Output of a DFT surrogate for known or invented materials.

Calculations on Ba2 Ge1 O3 Y1(0 0 1) (P4/nmm) with ML-r2SCAN+rVV10 yield a work function Φ of 1.59 eV.
With ML-r2SCAN+rVV10 with HSE06 band edges, we obtain for a film of CuSbS2(001) on Ge(100) a valence-band offset (CuSbS2 minus Ge) of -0.97 eV.
With ML-r2SCAN, we obtain for an Au3Cu contact to H-terminated diamond(111) an areal energy density of the interface of -0.27 J/m^2.
Calculations on Mn7C (P2/m) with ML-r2SCAN yield a compression modulus of 87 GPa.
Calculations on NaAc3GeS3 (Pm-3m) with ML-r2SCAN yield a free-carrier plasma frequency of 1.09 eV.
With ML-r2SCAN, we obtain for the (201) surface of Ti4Ge3Sb5 (P-42m) a work function Φ of 4.49 eV.
With ML-HSE06 + spin-orbit coupling, we obtain for the interface of In0.5625Al0.0625Ga0.375As with Zn0.4375Cd0.5625Se, strained to In0.6875Ga0.3125P (001) (remark: this method failed a lab check) a valence-band offset (In0.5625Al0.0625Ga0.375As minus Zn0.4375Cd0.5625Se) of 0.85 eV.
With ML-r2SCAN, we obtain for La3 Mn1 O13 Si3 Y1 (P6_3) (temperature: 300) an average lattice thermal conductivity κL at 300 K without isotope scattering (Boltzmann transport equation, r2SCAN) of 1.86 W/mK.
With ML-HSE06, we obtain for KTlTa2Mo2O12 (Imm2) an estimated energy band gap of 3.62 eV.
With ML-r2SCAN+rVV10, we obtain for SiO2(001) [P4_12_12] on AlWO4(20-1) (remark: this method failed a lab check) an ideal work of separation (W_sep) of 1.69 J/m^2.
Calculations on Mn3 Ni3 O16 V4 (C222_1) with ML-r2SCAN+U+rVV10 yield a formation energy from the elements of -2.06 eV atom⁻¹.
With ML-r2SCAN, we obtain for Mn1 O3 Pd1 (R-3) a low-frequency dielectric constant of 21.7.